Machine-learning estimates for real and hypothetical materials (not simulated directly)

Task: estimate the ML-r2SCAN+rVV10 result for Sr₂Ge₂Bi (space group Cmmm).
Answer: largest principal plasma frequency 4.25 eV